{"compound": "Sr2TiPbO6", "space_group": "I4/mmm", "method": "ML-r²SCAN", "hole density of states mass [m_e]": 4.1}
{"compound": "barium selenite", "space_group": "P2₁/m, monoclinic", "method": "ML-r²SCAN", "hole density of states mass [m_e]": 4.8}
{"compound": "LaNb₃O₉", "space_group": "P2₁/m, monoclinic", "method": "ML-r²SCAN", "hole density of states mass [m_e]": 7.5}
{"compound": "SrScAuSe₂S", "space_group": "Cmcm, orthorhombic", "method": "ML-r²SCAN", "hole density of states mass [m_e]": 0.71}
{"compound": "Ba₃SrSiAs₄", "space_group": "P4₃22, tetragonal", "method": "ML-r²SCAN+rVV10", "hole density of states mass [m_e]": 2.31}
{"compound": "Cs₂PbIBr₅", "space_group": "I4mm, tetragonal", "method": "ML-r²SCAN+U+rVV10", "hole density of states mass [m_e]": 3.34}
{"compound": "Na₂Sn₄O₉", "space_group": "P3̄c1, trigonal", "method": "ML-r²SCAN", "hole density of states mass [m_e]": 16.2}
{"compound": "Li₂HgP₄O₁₂", "space_group": "Fdd2, orthorhombic", "method": "ML-r²SCAN", "hole density of states mass [m_e]": 11.0}
{"compound": "SrTi₃CoSn₃SbO₁₇", "space_group": "C2/c, monoclinic", "method": "ML-r²SCAN+U", "hole density of states mass [m_e]": 5.5}
{"compound": "BiAuF₆", "space_group": "P1̄, triclinic", "method": "ML-r²SCAN+U", "hole density of states mass [m_e]": 3.81}
{"compound": "LaGdZn₂P₂O₂", "space_group": "P4mm, tetragonal", "method": "ML-r²SCAN", "hole density of states mass [m_e]": 1.71}
{"compound": "Gd₃Cu₃Sb₄", "space_group": "I4̄3d, cubic", "method": "ML-r²SCAN+rVV10", "hole density of states mass [m_e]": 3.32}
{"compound": "Nd₂YSbO₇", "space_group": "Cmcm, orthorhombic", "method": "ML-r²SCAN", "hole density of states mass [m_e]": 2.12}
{"compound": "AlH₂SBr₃", "space_group": "P2₁, monoclinic", "method": "ML-r²SCAN+rVV10", "hole density of states mass [m_e]": 4.7}
{"compound": "KNa2Al6O10Br", "space_group": "P212121", "method": "ML-r²SCAN", "hole density of states mass [m_e]": 12.3}
{"compound": "Al₂Ga₆Bi₂O₁₅", "space_group": "P1, triclinic", "method": "ML-r²SCAN", "hole density of states mass [m_e]": 6.3}
{"compound": "Si3Se2S4", "space_group": "Ibam", "method": "ML-r²SCAN+rVV10", "hole density of states mass [m_e]": 2.68}
{"compound": "Y₂MgGaPdO₁₀", "space_group": "P2, monoclinic", "method": "ML-r²SCAN", "hole density of states mass [m_e]": 8.1}
{"compound": "lanthanum zirconate pyrochlore", "method": "ML-r²SCAN", "hole density of states mass [m_e]": 4.6}
{"compound": "ordered Ba₀.₅Ca₀.₅F₂", "space_group": "I4₁/amd, tetragonal", "method": "ML-r²SCAN", "hole density of states mass [m_e]": 8.6}
{"compound": "Rb₂KGaAs₂", "space_group": "Ibam, orthorhombic", "method": "ML-r²SCAN+rVV10", "hole density of states mass [m_e]": 3.03}
{"compound": "LaB₂Se₄Br", "space_group": "P1̄, triclinic", "method": "ML-r²SCAN", "hole density of states mass [m_e]": 2.20}
{"compound": "Sb₂Ba₃", "space_group": "Fdd2, orthorhombic", "method": "ML-r²SCAN+rVV10", "hole density of states mass [m_e]": 1.36}
{"compound": "KAgNpTe₃", "space_group": "Cmcm, orthorhombic", "method": "ML-r²SCAN+rVV10", "hole density of states mass [m_e]": 2.13}